# Learned estimates of DFT results for possibly hypothetical materials (not first-principles results)

Compound; Space group; Method; Elastic stiffness constant C33 [GPa]
Mg4Pd3Zn; Pmm2, No. 25; ML-r²SCAN; 124
RhRuScSi2; I-4m2, No. 119; ML-r²SCAN; 285
C3H6BiI2NS2; C2/c, No. 15; ML-r2SCAN+rVV10; 21
AlAuPdZr; P63mc, No. 186; ML-r²SCAN; 247
OSc2Ti6; C2/m, No. 12; ML-r²SCAN; 179
Dy3Mg2Ga5RhC; Amm2; ML-r²SCAN; 153
Al7In10LaMg; Imm2, No. 44; ML-r²SCAN; 77
AsMnSe4; C2/m, No. 12; ML-r2SCAN+rVV10; 137
LaKRh2P2; P-3m1; ML-r²SCAN; 94
SrAs2F8; P-1; ML-r2SCAN+rVV10; 51
Re2SbO6; C2/c; ML-r²SCAN; 295
Al2CoNiRh2Ti2; P-4m2, No. 115; ML-r²SCAN; 256
In5SiY; P4/mmm, No. 123; ML-r²SCAN; 80
As4PY5; Immm, No. 71; ML-r2SCAN+rVV10; 167
Ag2Ga2Se3O; C2; ML-r²SCAN; 81
CoFe2NRh; P4/mmm, No. 123; ML-r²SCAN; 394